Machine-learning estimates, not calculations

| Compound | Space group | System | Functional | Remark | Result |
|---|---|---|---|---|---|
| C | Fd-3m | interstitial copper beside interstitial chlorine | ML-HSE06 | shallow levels aren't counted | energy of the +2/+1 transition above the valence band top 1.25 eV |
| zinc-blende SiC | - | Cl_C-Sn_C pair | ML-HSE06 | shallow levels aren't counted | transition level above valence band (+2/+1) 1.67 eV |
| monoclinic HfO2 | - | titanium on the hafnium site paired with a copper atom at an interstitial site | surrogate HSE06 | shallow levels aren't counted | thermodynamic +3/+2 level above the valence band 0.71 eV |
| silicon | - | Au_Si-Ti_Si complex | ML-estimated HSE06 | shallow levels aren't counted | +1/0 level relative to the VBM 0.21 eV |
| zinc-blende GaAs | F-43m | B substituting for Ga next to K in place of one Ga atom | estimated HSE06 | shallow levels aren't counted | thermodynamic 0/-1 level above the valence band 0.44 eV |
| bixbyite In2O3 | Ia-3 | Mg occupying one In site immediately neighbouring the O interstitial | estimated HSE06 | shallow levels aren't counted | +2/+1 thermodynamic level (from VBM) 0.23 eV |
| sphalerite ZnTe | - | interstitial Na atom next to a single P atom replacing Zn | ML-estimated HSE06 | shallow levels aren't counted | E(+2/0) − E_VBM 0.81 eV |
| β-Ga2O3 | C2/m | single Fe interstitial directly beside Cl occupying one O site | ML-estimated HSE06 | shallow levels aren't counted | +2/+1 level relative to the VBM 3.25 eV |
| HfZrO4 | Pc | complex of lanthanum substituting for zirconium and substitutional silicon on the zirconium sublattice, an ordered alloy | ML-HSE06 | shallow levels aren't counted | -1/-3 charge-state transition energy above the VBM 5.3 eV |
| rock-salt MgO | - | first-neighbour pair formed by the Na interstitial and the B_Mg substitutional defect | ML-predicted HSE06 | shallow levels aren't counted | 0/-1 charge-state transition energy above the VBM 6.05 eV |
| hexagonal GaN | - | As-on-N substitution and substitutional Hf on the Ga site on neighbouring sites | ML-HSE06 | shallow levels aren't counted | +2/+1 level, VBM-referenced 0.04 eV |
| monoclinic ZrO2 | P21/c | N on O's site next to interstitial N | ML-estimated HSE06 | shallow levels aren't counted | +7/+6 level, VBM-referenced 0.43 eV |
| α-Al2O3 | R-3c | one N atom in an interstitial position with substitutional Cd on the Al site as its nearest neighbour | surrogate HSE06 | shallow levels aren't counted | transition level above valence band (+2/+1) 0.84 eV |
| alpha-quartz SiO2 | - | Lu_Si substitution paired with sodium replacing a silicon atom | surrogate HSE06 | shallow levels aren't counted | ε(-2/-3) above the valence band maximum 4.74 eV |